Surrogate-model predictions

Task: estimate the ML-predicted DFT-HSE06 result for the tantalum-beryllium pair (Ta_Hf–Be_Hf) in ordered Hf0.5Zr0.5O2 in Pc, no. 7 (an ordered alloy).
Answer: binding energy (positive if they attract) (between neutral defects) 3.92 eV

Task: estimate the ML-estimated DFT-HSE06 result for the yttrium-carbon pair (Y_Ga–C_O) in monoclinic Ga2O3.
Answer: binding energy (positive if they attract) (C_O(-1) + Y_Ga(0) → C_O–Y_Ga(-1)) -0.65 eV

Q: What does ML-predicted DFT-HSE06 give for C on Al's site next to O on N's site in wurtzite AlN in P63mc?
A: The binding energy (positive if they attract) (Fermi level at the conduction band's bottom) is 3.17 eV.

Task: estimate the estimated DFT-HSE06 result for the scandium-iron pair (Sc_Si–Fe_Si) in HfSiO4 in I4_1/amd, no. 141.
Answer: binding energy (positive if they attract) (Fermi level at the conduction band's bottom) -0.68 eV